A fitted model's guesses:

crystal & space group & system & method & remark & formation energy with Fermi level at valence band top (charge +1) [eV] \\
\hline
orthorhombic Si2(CN2)N2 & Aea2 & point defect H_i, in the growth that favours it most & ML-r2SCAN with HSE06 band edges & further charges may be stable & -0.84 \\
monoclinic CaP2O6 & Cc & point defect H_i, in the growth that favours it most & ML-r2SCAN with HSE06 band edges & further charges may be stable & -2.47 \\
BaTiF6 & R-3m & O on F's site, in the growth that favours it most & ML-r2SCAN with HSE06 band edges & further charges may be stable & 0.36 \\
Ba3In2Se6 & R3 & F on Se's site, in the growth that favours it most & ML-r2SCAN+rVV10 with HSE06 band edges & further charges may be stable & -0.26 \\
monoclinic Cu2CdGeTeSe3 & Cm & point defect Zn_Cd, in the growth that favours it most & ML-r2SCAN+rVV10 with HSE06 band edges & further charges may be stable & 0.71 \\
tetragonal ZnIn2SnP4 & I-42m & point defect Yb_Sn, in the growth that favours it most & ML-r2SCAN with HSE06 band edges & further charges may be stable & 2.71 \\
monoclinic Ba2GeO4 & P2_1/c & point defect La_Ba, in the growth that favours it most & ML-r2SCAN with HSE06 band edges & further charges may be stable & -3.33 \\
tetragonal CdAl2Te4 & I-4 & point defect O_Te, in the growth that favours it most & ML-r2SCAN+rVV10 with HSE06 band edges & further charges may be stable & 2.34 \\
monoclinic Y2CoVN4 & P2_1 & point defect Ce_Y, in the growth that favours it most & ML-r2SCAN with HSE06 band edges & further charges may be stable & -0.58 \\
ErBiO3 & Pnma & interstitial H, in the growth that favours it most & ML-r2SCAN with HSE06 band edges & further charges may be stable & -0.94 \\
tetragonal MgCdSi2P4 & I-4 & point defect Te_P, in the growth that favours it most & ML-r2SCAN with HSE06 band edges & further charges may be stable & -0.04 \\
monoclinic Sr9Cu2Mg4O14 & C2/m & point defect Tb_Sr, in the growth that favours it most & ML-r2SCAN with HSE06 band edges & further charges may be stable & -1.44 \\
tetragonal Tb2Ti2O5S2 & I4/mmm & point defect Ca_Ti, in the growth that favours it most & ML-r2SCAN with HSE06 band edges & further charges may be stable & 3.70 \\
monoclinic Sr2GeSe3 & C2/c & point defect H_i, in the growth that favours it most & ML-r2SCAN+rVV10 with HSE06 band edges & further charges may be stable & 0.32 \\
orthorhombic Bi2S3 & Pnma & point defect Te_Bi, in the growth that favours it most & ML-r2SCAN+rVV10 with HSE06 band edges & further charges may be stable & -0.79 \\
Y2O2S & P-3m1 & Pr on Y's site, in the growth that favours it most & ML-r2SCAN with HSE06 band edges & further charges may be stable & 0.29 \\